## Rh2IrSn (Pmmn)
ML-r²SCAN results
slope of ln(magnetic moment) vs. ln(volume): 6.00